Crystal  Theory  Remark  Work of separation per unit area [J/m2]
Nb5Te4(100)/tetragonal ZrO2(100)  ML-r²SCAN+rVV10  this method failed a lab check  0.4